ML-DFT-r2SCAN predicts that the (001) face of AuPd₂GeSb [P4/nmm] has an E_vac − EF of 4.73 eV.
ML-r2SCAN with HSE06 band edges gives selenium-site phosphorus in LiInTeSe [I2₁2₁2₁] (in the growth that favours it most) (remark: further charges may be stable) a formation energy with the Fermi level at midgap of 0.96 eV.